Machine-learning estimates for real and hypothetical materials (not first-principles results)

[ML-DFT-r2SCAN] Au22Mo28Cd2Cs in #25: interband contribution to ε_2 at 2 eV = 26
[ML-r2SCAN+U] Se5S10P2 in #1: ratio of bulk modulus to shear modulus = 1.9
[ML-DFT-r2SCAN] LaSnGe2 in P42mc: r.m.s. Fermi speed = 6.4 ×10⁵ m/s
[ML-DFT-r2SCAN] La3Zn16Pd4Pt4 in Immm: atomic volume = 17 Å3/atom
[ML-DFT-r2SCAN] MgSeO4 in P21/m: Θ_D from the first moment of the phonon DOS = 807 K
[ML-r2SCAN+U] Sn3MnRbO8 in #53: μ_0M_s = 0.00 T
[ML-r2SCAN and r2SCAN+rVV10] In10H16CdN2O4S4 in #2: ionic permittivity = 8
[ML-DFT-r2SCAN] Ti6AlSc2 in #55: r.m.s. Fermi speed = 1.4 ×10⁵ m/s